Estimates, from a fitted model

For each compound: ML-estimated fundamental gap [eV]; ML-estimated static dielectric constant ε_s; ML-estimated Young's modulus [GPa]
Sc2S1.8Se1.2, 1.90 18.5 89
Rb2MgGe3Se8, 2.15 9.1 27.8
K2AgMoF6 (Fm-3m, cubic), 2.80 6.9 37.4
Ag6S2ClO7F3, 3.15 9.0 22.1
Mg0.69Zn0.31WO4, 4.08 13.0 164
Be0.15Mg4.85P8, 1.83 15.1 99
Sr2Ni0.4Cu0.6TeO6, 2.80 13.4 133
Ca3Eu2Cd7As6P2, 0.89 21.8 79